Machine-learning estimates, not calculations

With ML-estimated HSE06, we obtain for Zr substituting for Zn next to substitutional In on the Zn site in zinc-blende ZnSe a complex binding energy, In_Zn(+1) + Zr_Zn(0) → In_Zn–Zr_Zn(+1) of 0.16 eV. With estimated HSE06, we obtain for the first-neighbour pair formed by the Cu interstitial and C occupying one Si site in SiGe, ordered as zinc blende (the real alloy is random) a pair binding energy for a Fermi level at the conduction band's bottom of 0.51 eV. Calculations on molybdenum substituting for hafnium paired with zirconium at a hafnium site in m-HfO2 with ML-HSE06 yield a defect-pair binding energy for Mo_Hf(-1) + Zr_Hf(0) → Mo_Hf–Zr_Hf(-1) of -0.03 eV. With ML-estimated HSE06, we obtain for a complex of substitutional Cd on the Al sublattice and Sc replacing an Al atom in 2H-AlN a binding energy (positive if they attract) (Cd_Al(+1) + Sc_Al(0) → Cd_Al–Sc_Al(+1)) of 0.07 eV. Calculations on Ca on Zn's site next to interstitial F in InGaZnO4 (P2/m) (an ordered alloy) with ML-HSE06 yield a E_B (neutral) of 0.58 eV. Calculations on the Ag_Al-C_Al complex in α-Al2O3 (R-3c) with estimated HSE06 yield an energy gain upon Ag_Al(-2) + C_Al(0) → Ag_Al–C_Al(-2) of 0.85 eV. With surrogate HSE06, we obtain for Zn on the La sublattice in the first coordination shell of an interstitial K atom in A-La2O3 a binding energy when E_F lies at mid-gap of 0.79 eV. With ML-predicted HSE06, we obtain for B replacing a C atom paired with Ge in place of one Si atom in 3C-SiC a binding energy (positive if they attract) (B_C(+1) + Ge_Si(0) → B_C–Ge_Si(+1)) of 0.19 eV.